# Machine-learning estimates for possibly hypothetical materials (not simulated directly)

According to ML-DFT (r2SCAN), a neutral Mg monovacancy in MgIr3 in P2 (Mg-rich) has a defect formation enthalpy ΔHf of 2.63 eV.

According to ML-HSE06+SOC, Ca5Zn4Cu6Hg5S20 in P2 has an electron effective mass of 0.85 m_e.

At the ML-r²SCAN+rVV10 with HSE06 band edges level, R-3m B(10-11) on R-3c InF3(01-12) shows a valence band offset ΔEv (positive if lower in the substrate) of 5.68 eV.

At the ML-r²SCAN with HSE06 band edges level, Mg replacing Cu in CuSc5S8 in F-43m (in the growth that favours it most) (remark: further charges may be stable) shows a formation energy ΔEf with the Fermi level at the center of the bandgap of -0.24 eV.

At the ML-r²SCAN+U, with HSE06's ε∞ level, RbNaOsO4 in I-4 shows a static dielectric constant ε0 of 6.46.

According to ML-DFT (r2SCAN), ZrSn2O6 in P-31m (temperature: 300) has a lattice contribution to the thermal conductivity at 300 K (directional average, single isotope per element, r2SCAN + BTE) of 18.2 W m⁻¹ K⁻¹.

According to ML-DFT (r2SCAN), the Cs_Cl–Cl_Cs double antisite in Cs5ClF4 in C2/m (charge: 0) has a formation energy of a close antisite pair of 2.88 eV.

At the ML-r²SCAN+U+rVV10 level, sodium hexafluorostannate in P42/mnm shows a B0 of 40.9 GPa.

According to ML-DFT (r2SCAN), Ta2Ni on Ga2AsSb(110) has an interface energy of 0.78 J/m^2.

At the ML model of the study of adsorption in HSE06 (starting from r²SCAN's structures) level, the (0001) surface of Nb4AlCoC2 in P-6m2 shows a HSE06 adsorption energy of O of -2.54 eV.

According to ML-r²SCAN+rVV10, double-layer Nb3Br8 (remark: this method failed a lab check) has a W_sep of 0.235 J/m^2.

At the ML-HSE06+SOC level, CdSe/MgSe0.75Te0.25 on AlAs0.6875Sb0.3125(001) (remark: this method failed a lab check) shows a conduction band offset ΔEc (positive if lower in the first layer) of 1.33 eV.

According to ML-DFT-PBEsol, TiAl3W18O38 in Pc has an estimated band gap Eg of 0.03 eV.

According to ML-r²SCAN+U, GaBaCl2F in P4/mmm has an electron effective mass of 0.43 m_e.

At the ML-DFT (r2SCAN) level, Ni6AlB2 in Immm shows a shear modulus G of 87 GPa.

According to ML-DFT (r2SCAN), amorphous Si–La–Y–O–N (21.2 at.% Si, 10.2 at.% La, 5.1 at.% Y, 59.7 at.% O and 3.8 at.% N) (remark: a learned potential made the glass) has a formation energy E_f of -3.17 eV/atom.